Values estimated by a neural network (not first-principles results)

Q: What does ML-r²SCAN give for CuFe2InSe4 [I-42m]?
A: The T_D derived from the average phonon frequency is 281 K.

Task: estimate the ML-r²SCAN result for ScZnSn [P-6m2].
Answer: T_D derived from the average phonon frequency 280 K

Task: estimate the ML-r²SCAN result for orthorhombic Li₃Mn₃Cr₃Se₄S₈ [Cmm2, orthorhombic].
Answer: T_D derived from the average phonon frequency 424 K

Task: estimate the ML-r2SCAN+rVV10 result for rhombohedral Cs₄CdSb₂Br₁₂ [R3̄m, rhombohedral].
Answer: T_D derived from the average phonon frequency 153 K

Q: What does ML-r²SCAN give for tetragonal Tl₄Ga₆Sn₃S₉ [I4̄2d, tetragonal]?
A: The T_D derived from the average phonon frequency is 309 K.

Q: What does ML-r²SCAN give for SrCaMg2F8 [I-4]?
A: The T_D derived from the average phonon frequency is 518 K.

Q: What does ML-r²SCAN give for double perovskite Sr₂YRuO₆?
A: The T_D derived from the average phonon frequency is 588 K.

Q: What does ML-r²SCAN give for Mn2CrN3 [Cmc21]?
A: The T_D derived from the average phonon frequency is 709 K.